Learned estimates of DFT results (not calculations):

crystal, symmetry, system, theory, remark, result
Ba2SrAlInAs4, P21/c, -, ML-r2SCAN+rVV10, -, effective mass of electrons 0.46 m_0
hexagonal Tb3CuSnS7, "P63, no. 173", Sb incorporated on the Sn sublattice (SbSn), ML-r2SCAN with HSE06 band edges, further charges may be stable; 4f levels left out, transition level ε(+/0) measured from the VBM 1.29 eV
monoclinic Y6Pb3AsS2, "C2/m, no. 12", -, ML-r²SCAN, -, intraband plasma frequency 2.83 eV
MgAu on top of Si (100), -, -, ML-r2SCAN with HSE06 band edges, this method failed a lab check, n-type Schottky barrier 0.50 eV
orthorhombic Ca3PdP2, "Pnma, no. 62", -, ML-r2SCAN+rVV10, -, effective mass (holes) 0.48 m_0
RbErS2 (10-14) [R-3m] contacted by LiPb (11-20) [R-3m], -, -, ML-r2SCAN+rVV10 with HSE06 band edges, this method failed a lab check; 4f levels left out, n-type Schottky barrier 0.70 eV
Re (0001) bonded to lithiophosphate-type Li3PO4 (110), -, -, ML-r2SCAN+rVV10 with HSE06 band edges, -, n-type Schottky barrier 4.48 eV
O impurity in Ni at T = 800 K, -, -, ML-r²SCAN, -, ΔG_seg (bulk → GB) -1.28 eV
"LaAlHfSiOxNy glass (La:Al:Hf:Si = 46:34:11:9, O:N = 75:25)", -, -, ML-r2SCAN+rVV10, a learned potential made the glass, ρ 5.56 g/cc
Hf3Cr7MoC9, Cm, -, ML-r²SCAN, -, formation enthalpy -0.26 eV/atom
CaAcFeVO6, Pc, "Fe and V on each other's sites, charge: 0", ML-r2SCAN+U, -, site-exchange energy for two neighboring atoms 0.03 eV
monoclinic Ca4GeN4, "P21/c, no. 14", -, ML-r²SCAN, without LO-TO splitting, highest-frequency Γ mode without LO–TO splitting 675 cm^-1
tetragonal LiSiC2, "I41/a, no. 88", (112) facet, ML-r²SCAN, -, γ_surf 0.99 J m-2
cubic ZnI2, "Pa-3, no. 205", -, ML-PBE0, -, εs 11.4
"In0.75Al0.25As0.4375P0.5625/Al0.1875Ga0.8125As0.3125P0.6875 heterostructure, strained to In0.625Al0.375P (110)", -, -, ML-HSE06+SOC, this method failed a lab check, Ec(Al0.1875Ga0.8125As0.3125P0.6875) - Ec(In0.75Al0.25As0.4375P0.5625) 0.09 eV
rhombohedral YGa2Sn7F24, "R3m, no. 160", (01-12) facet, ML-r2SCAN+rVV10, -, γ_surf 0.33 J m-2